Surrogate-model predictions

Pmmn Cu3Ge(100)/R-3m RbYS2(10-14) interface by estimated r2SCAN+rVV10 (remark: this method failed a lab check: work of separation) → work of separation 0.64 J/m^2
I4/mcm Ta2B(001)/P-4m2 InGaAs2(100) [zincblende (110)] interface by estimated r2SCAN+rVV10 (remark: this method failed a lab check: work of separation) → work of separation 2.67 J/m^2